# Predictions of a model fitted to DFT for real and hypothetical materials (not first-principles results)

Formula; Space group; Case; Method; ρc_v [MJ/(m³ K)]
AgAlTe2; No. 31; absolute temperature 300 K; ML-r2SCAN+rVV10; 1.30
LiN8P4Y; No. 62; absolute temperature 300 K; ML-r2SCAN meta-GGA; 2.19
Cd3SiO5; C2/c; at 300 K; ML-r2SCAN meta-GGA; 2.44
CrO4Sr2; No. 14; absolute temperature 300 K; ML-r2SCAN+U; 2.27
HfO7TaW2; No. 5; absolute temperature 300 K; ML-r2SCAN+U; 2.54
6H-perovskite Ba3MgO9Sb2; -; absolute temperature 300 K; ML-r2SCAN meta-GGA; 2.32
Cu2In2STe3; No. 5; absolute temperature 300 K; ML-r2SCAN meta-GGA; 1.44
Fe2NiO7Se; No. 12; absolute temperature 300 K; ML-r2SCAN+U; 2.91
SmSnF7; P21/c; at 300 K; ML-r2SCAN meta-GGA; 2.32
AlBP2S2Zn2; No. 160; absolute temperature 300 K; ML-r2SCAN meta-GGA; 1.89
NaO4SiY; No. 62; absolute temperature 300 K; ML-r2SCAN meta-GGA; 2.29
Ba2PN3; Cmc21; at 300 K; ML-r2SCAN meta-GGA; 1.80
Ag2P2RaSr; No. 164; absolute temperature 300 K; ML-r2SCAN+rVV10; 1.56
Ba4O8RhSb; No. 65; absolute temperature 300 K; ML-r2SCAN meta-GGA; 2.21
Y3InS2O4; P21212; at 300 K; ML-r2SCAN meta-GGA; 2.14
As2Ba2Cu2O9Sr2; No. 2; absolute temperature 300 K; ML-r2SCAN meta-GGA; 2.17